Surrogate-model predictions

Compound, Functional, Remark, W_sep [J/m2]
Fm-3m CaF2(111) on I4/mmm Dy2O2Te(101), ML-predicted r2SCAN+rVV10, -, 0.68
P-3m1 AgScSe2(10-10) on Pnma SrH2(001), ML-predicted r2SCAN+rVV10, -, 1.06
Nb(110) bonded to Re-terminated ReB2(0001) (rhenium diboride type), ML-predicted r2SCAN+rVV10, "this method has passed no lab check, and failed one on pairs that react", 5.42
monoclinic TiO(201)/tetragonal V3B2(201) stack, ML-predicted r2SCAN+rVV10, -, 3.33
α-Al(110)/monoclinic LuTaO4(010) stack, ML-predicted r2SCAN+rVV10, this method failed a lab check: work of separation, 0.8
B2 HoRh(110)/cubic CoSi2(111) stack, ML-predicted r2SCAN+rVV10, -, 3.36
cubic Ir(110)/bcc Mo(110) stack, ML-predicted r2SCAN+rVV10, -, 5.96
tetragonal BAsO4(100)/cubic SnTe(100) stack, ML-predicted r2SCAN+rVV10, -, 0.39
P41212 SiO2(100) on R-3m RbHoSe2(10-11), ML-predicted r2SCAN+rVV10, -, 1.56
orthorhombic SrBi2Ta2O9(110)/tetragonal GeO2(110) stack, ML-predicted r2SCAN+rVV10, -, 1.18
cubic InP(110)/M-LiTa3O8(110) stack, ML-predicted r2SCAN+rVV10, -, 0.45
cubic Fe(110)/β-K2SO4(100) stack, ML-predicted r2SCAN+rVV10, this method failed a lab check: work of separation, 0.27
C15 NdMg2(111)/loellingite FeAs2(001) stack, ML-predicted r2SCAN+rVV10, this method failed a lab check: work of separation, 3.02
tetragonal Mo5Ge3(110)/tetragonal NbPd3(101) stack, ML-predicted r2SCAN+rVV10, -, 4.22
hexagonal Ru(10-10)/β′-TaRu(111) stack, ML-predicted r2SCAN+rVV10, -, 5.27
tetragonal ScVO4(100)/trigonal CaMg2N2(0001) stack, ML-predicted r2SCAN+rVV10, -, 0.9
Fm-3m VN(100) on I4/mcm Co2B(101), ML-predicted r2SCAN+rVV10, -, 2.69
hexagonal NbN(10-12)/tetragonal BaTiO3(110) stack, ML-predicted r2SCAN+rVV10, this method failed a lab check: work of separation, 2.98
tetragonal ScPO4(100)/tetragonal CaMoO4(112) stack, ML-predicted r2SCAN+rVV10, -, 0.62
cubic ScNiBi(110)/rhombohedral CdCN2(01-12) stack, ML-predicted r2SCAN+rVV10, -, 1.28
bcc Cs(111)/paraelectric BaAl2O4(0001) stack, ML-predicted r2SCAN+rVV10, this method failed a lab check: work of separation, 0.63
Cmcm MgTi2O5(001) on Fd-3m Ge(100), ML-predicted r2SCAN+rVV10, -, 0.76
CsCl-type NdCd(110)/orthorhombic IrSi(010) stack, ML-predicted r2SCAN+rVV10, -, 3.1
orthorhombic PtSi(101)/orthorhombic TiGe2(111) stack, ML-predicted r2SCAN+rVV10, -, 2.14